Estimates for ideal, clean interfaces

## 1T'-MoTe₂(001) on a CuAl₂(110) substrate
surrogate r²SCAN+rVV10 results
work of separation: 0.7 J m⁻²

## Cu(110) on a LaGa₂(101̄1) substrate
surrogate r²SCAN+rVV10 results
work of separation: 2.4 J m⁻²